However they are worded, all statements below give machine-learned estimates of the named method's results, not calculations or measurements. Some random noise has been added.

If ML-predicted HSE06 is used for Si containing an interstitial Cu atom attached to a single Te2V defect (remark: all defects neutral), the resulting binding energy of the added interstitial is about 2.53 eV.
We report the ML-predicted HSE06 neutral-pair binding energy for one Ga atom in place of a host Ge atom as a nearest neighbour of Bi at a site normally held by Ge in SiGe (F-43m) as about 1.50 eV.
Checked the ML-predicted r2SCAN interface segregation energy (lowest-energy interface site minus semiconductor bulk site) for Al at an interstitial site placed at the HfN-on-Si(110) interface (remark: an idealized interface) and got -2.0 eV.
Turning to the first-neighbour pair formed by interstitial vanadium and Sb on the O sublattice in ZrSiO4, the ML-predicted HSE06 binding energy (energy released when two neutral defects form a neutral pair) amounts to about 3.6 eV.
Note on ErSi on Si(110) with substitutional Sb on the Si site at the interface (remark: an idealized interface): dopant segregation energy (positive if the dopant prefers the semiconductor interior to every interface site) with ML-predicted r2SCAN is -0.8 eV.
As for the nearest-neighbour configuration of the Se_Ge substitutional defect and Cu on the Ge sublattice in SiGe (F-43m), the neutral-pair binding energy with ML-predicted HSE06 comes out at 1.6 eV.
Q: What is the ML-predicted HSE06 pair stabilization energy (energy saved by combining two neutral defects into a neutral complex) for one Co atom in an interstitial position captured by a vacancy in silicon? A: 3.9 eV.
This section concerns a single Ti atom replacing Sn directly beside the V_Sn defect in SnO, whose pair binding energy (energy of the isolated neutral defects minus that of the neutral pair) in ML-predicted HSE06 is about 0.6 eV.
Going by ML-predicted HSE06, the defect binding energy (pair and separate parts all uncharged, positive means bound) for the nearest-neighbour pair of one Ag atom in an interstitial position and the Be-on-Si substitution in SiGe should be 1.91 eV.
Evaluating the association energy (energy released on pairing, with all species neutral) for an extra Li atom between lattice sites in the first coordination shell of a single Mg atom replacing Zn in zinc-blende ZnTe with ML-predicted HSE06 gives about 0.7 eV.
Our ML-predicted r2SCAN estimate of the impurity-modified work of separation for Al(111) on VB(101) (CrB structure) with 4.4e14 atoms/cm² of F trapped beneath the film (remark: not checked against measurements) is about 2.7 J/m².
Question: For the nearest-neighbour configuration of a vacant Se site and a single P atom replacing Mo in monolayer MoSe2, what is the neutral-pair binding energy (positive when the pair is more stable than its separate neutral parts) in ML-predicted HSE06? Answer: about 3.0 eV.
Based on ML-predicted HSE06, the defect-defect binding energy for one Sc atom in place of a host Si atom next to B occupying one Si site in Si (remark: all defects neutral) is estimated at about 1.2 eV.
The ML-predicted r2SCAN value of the interfacial dopant segregation energy for interstitial Ni where CoSi (FeSi type) meets Si(111) (remark: an idealized interface) is -1.26 eV.
ML-predicted HSE06 | an adsorbed Ru atom and a single Cl atom replacing S side by side in monolayer WS2 | pairing energy (isolated neutral defects minus neutral pair, positive if bound) | 1.0 eV
